# Predictions of a model fitted to DFT (not simulated directly)

- GaVF4 (C2/c): ML-r²SCAN+U+rVV10 and HSE06 static εr 19.8
- CsLa2Ti2NbO10 (C222): ML-DFT (r2SCAN) static εr 41.7